Surrogate-model predictions

Calculations on Nb_{Zn}-Be_{Zn} in B4 ZnO with ML-HSE06 (remark: shallow levels aren't counted) yield a (2+/+) double donor level below the conduction band of 0.47 eV.
Calculations on Cl on N's site next to interstitial Mn in wurtzite GaN (space group P63mc) with estimated HSE06 (remark: shallow levels aren't counted) yield a (+/0) donor level above the valence band of 2.87 eV.
Calculations on Li_{i}-Mg_{Si} in β-Si3N4 (space group P63/m) with ML-predicted HSE06 yield an Eb (Fermi level at the conduction band minimum, energy cost of separating the pair) of -0.41 eV.
Calculations on O_{i}-Mo_{Hf} in polar orthorhombic HfO2 (space group Pca21) with ML-predicted HSE06 (remark: shallow levels aren't counted) yield a (6-/8-) transition level above the valence band of 5.95 eV.
With estimated r2SCAN, we obtain for H_{i} migration in hexagonal MoS2 (space group P63/mmc) (bulk 2H, 1+ charge state) a migration barrier of 0.55 eV.
Calculations on Zr_{Ga}-Y_{Ga} in cubic GaAs with estimated HSE06 yield an Eb (Fermi level at the valence band maximum, energy cost of separating the pair) of 0.02 eV.
Calculations on N_{As}-C_{Al} in zinc-blende AlAs (space group F-43m) with estimated HSE06 (remark: shallow levels aren't counted) yield a (+/0) donor level above the valence band of 1.13 eV.
With estimated HSE06, we obtain for Li_{i}-Ga_{i} in monoclinic Ga2O3 an Eb (neutral defects, energy cost of separating the pair) of -0.02 eV.